Calculated results with some random noise added

sapphire (aluminum oxide), C_Al–La_Al pair
functional: approximate HSE
remark: C_Al–La_Al(+3) may not be converged; the host may rearrange around C_Al–La_Al(+3)
binding energy (positive if they attract) (Fermi level at the valence band's top): -0.18 eV

monoclinic zirconium dioxide [P21/c, monoclinic], interstitial Cl diffusion, +1 charge state
functional: approximate r²SCAN
remark: The r2SCAN search in 96 sites also met a path whose top is at only about 1.2 eV
migration barrier (within the (1 0 0) plane): 1.55 eV

zinc-blende cadmium telluride, Ag_Cd–As_Te pair
functional: approximate HSE
remark: the host may rearrange around As_Te(+1)
binding energy (positive if they attract) (Ag_Cd(0) + As_Te(+1) + h⁺ → Ag_Cd–As_Te(+2)): 0.89 eV

ordered Hf0.5Zr0.5O2 [Pc, monoclinic], Al_Hf–Sr_Hf pair, ordered arrangement of the alloy atoms
functional: approximate HSE
binding energy (positive if they attract) (Al_Hf(-1) + Sr_Hf(-2) → Al_Hf–Sr_Hf(-3)): -0.17 eV

C [Fd-3m], Ge on C's site next to N on C's site
functional: approximate HSE
transition level above valence band (+1/0): 3.43 eV

rutile SnO2 [P42/mnm], F on O's site next to N on O's site
functional: approximate HSE
binding energy (positive if they attract) (Fermi level at mid-gap): 0.27 eV

4H-SiC [P63mc], Ge on Si's site next to a vacancy of C
functional: approximate HSE
binding energy (positive if they attract) (between neutral defects): 0.65 eV

anatase titania [I41/amd, tetragonal], C–vacancy pair moving on the O sublattice, neutral
functional: approximate r²SCAN
migration barrier (along [0 1 0]): 2.11 eV

o-hafnia [Pca21, orthorhombic], Al_Hf–Ti_Hf pair
functional: approximate HSE
transition level above valence band (-2/-3): 5.08 eV

InGaZnO4 (IGZO) [P2/m, monoclinic], Li_Zn–Li_Zn pair, ordered arrangement of the alloy atoms
functional: approximate HSE
remark: the host may rearrange around Li_Zn–Li_Zn(+1); a lower state of Li_Zn–Li_Zn(+1) may be missing
binding energy (positive if they attract) (Li_Zn(0) + Li_Zn(+1) → Li_Zn–Li_Zn(+1)): 0.43 eV

hexagonal gallium(III) nitride, Li_Ga–Sc_Ga pair
functional: approximate HSE
binding energy (positive if they attract) (Fermi level at mid-gap): -0.06 eV

La2O3 [P-3m1], Ni migration by the interstitial mechanism, hexagonal, charge +2, unpaired electrons: 2
functional: approximate r²SCAN
remark: The lowest form's or the saddle's largest moves, in the smaller cell and then in HSE06, add up to over 0.8 Å, so HSE06's value is less sure
migration barrier (within the (0 0 1) plane): 1.1 eV

bixbyite indium(III) oxide [Ia-3, cubic], Sn_In–O_i pair
functional: approximate HSE
binding energy (positive if they attract) (between neutral defects): 0.06 eV

2H-MoS2 [P63/mmc], F on S's site next to O on S's site
functional: approximate HSE
binding energy (positive if they attract) (F_S(+1) + O_S(0) → F_S–O_S(+1)): -0.29 eV

bcc molybdenum [Im-3m, cubic], Pt–vacancy pair moving on the Mo sublattice
functional: approximate r²SCAN
migration barrier (in all three dimensions): 1.93 eV

wurtzite zinc(II) oxide, In_Zn–S_O pair
functional: approximate HSE
binding energy (positive if they attract) (Fermi level at the conduction band's bottom): -0.1 eV

diamond-cubic germanium, Sb_Ge–V_Ge pair
functional: approximate HSE
binding energy (positive if they attract) (Fermi level at the conduction band's bottom): 1.31 eV

2H-aluminum nitride, Ga_Al–Ge_Al pair
functional: approximate HSE
binding energy (positive if they attract) (Ga_Al(0) + Ge_Al(+1) → Ga_Al–Ge_Al(+1)): 0.04 eV

SrTiO3 [I4/mcm], N migration by the interstitial mechanism, tetragonal, charge -1
functional: approximate HSE
migration barrier (in all three dimensions): 1.07 eV

alpha-quartz silicon dioxide [P3221, trigonal], P_Si–S_O pair
functional: approximate HSE
remark: S_O(+2) may not be converged; the host may rearrange around S_O(+2)
binding energy (positive if they attract) (Fermi level at the valence band's top): -0.96 eV

sinoite (disilicon dinitride oxide), B_Si–H_i pair
functional: approximate HSE
transition level above valence band (+1/0): -0.38 eV

Ga2O3 [C2/m], Al migration by the interstitial mechanism, β-phase, charge +3
functional: approximate r²SCAN
migration barrier (along [0 0 1]): 0.63 eV

c-silicon, N_Si–N_Si pair
functional: approximate HSE
binding energy (positive if they attract) (Fermi level at the valence band's top): 1.58 eV

zircon-type hafnium orthosilicate [I41/amd, tetragonal], interstitial Co diffusion, neutral, unpaired electrons: 1
functional: approximate r²SCAN
migration barrier (along [0 0 1]): 0.95 eV

c-boron nitride, C_N–H_i pair
functional: approximate HSE
binding energy (positive if they attract) (C_N(-1) + H_i(-1) → C_N–H_i(-2)): -0.93 eV

zinc-blende Si0.5Ge0.5 [F-43m, cubic], Ga_Si–F_i pair, ordered arrangement of the alloy atoms
functional: approximate HSE
remark: Ga_Si–F_i can rearrange into a lower defect; F_i can rearrange into a lower defect
binding energy (positive if they attract) (Ga_Si(-1) + F_i(-1) → Ga_Si–F_i(-2)): -0.53 eV